Estimates, from a fitted model

Columns: ML-estimated band-gap energy [electron volts]; ML-estimated highest optical phonon frequency [cm-1]; ML-estimated atomic volume Ω [Å³ per atom]
La4BrCl3O4, 5.49, 490, 19.7
RbNi2BBr2O3 (R32), 3.55, 1191, 20
Na2Zn2Te3, 2.15, 209, 28
La2TeS6, 2.06, 397, 25
RbIn2Br3, 2.57, 149, 36
Tl2SnSb2Se6 (#147), 0.90, 217, 29
LiCd4P3 (#166), 0.98, 312, 21
Sb2Se2.82S0.18, 1.16, 251, 27
Ga0.796In0.204As0.1Sb0.9, 0.53, 239, 29
K2W3O10, 3.44, 1017, 14.6
Ga9H8Te (P21/c), 2.69, 1825, 16.7
Cs4.3Rb0.7BiP4Se12, 1.83, 485, 33
Rb3NbSe4, 2.55, 305, 36
Cu2Sb0.8P0.2H4CS3N, 2.01, 2529, 14.7
ZnIn2Se1.65Te2.35, 1.53, 206, 30
Cd4As2Br2.98Cl0.02, 1.89, 228, 28
Zr0.85Ti0.15O2, 4.00, 770, 11.3
Cd3Zn2O4Se, 1.91, 528, 16.0
As2Te2C18O2F14, 2.42, 1892, 14.4
Dy2Os2O7, 0.41, 702, 12.1
K2SnF6, 7.39, 576, 15.2
Cs4KCo2Br9, 3.25, 211, 37
B2O2(SO4), 7.88, 1411, 10.4
Cs2KYCl6, 6.84, 288, 34